Estimates, from a fitted model

Columns: ML-estimated rigidity [GPa]; ML-estimated formation enthalpy per atom [eV/atom]
Mo₅Si₀.₂₅Sn₀.₇₅B₂: 130 -0.30
Ni2BSbO6: 90 -1.76
MnGa₃Co₄: 78 -0.31
P6₃/mmc Eu₂ZnSn₂: 26 -0.68
NaLiHoZnF₇: 29 -3.44
P4/mmm FeCuPd₂: 57 -0.15
RbBrCl₆: 4.3 -0.65
GaBi₀.₁Sb₀.₉: 32 -0.19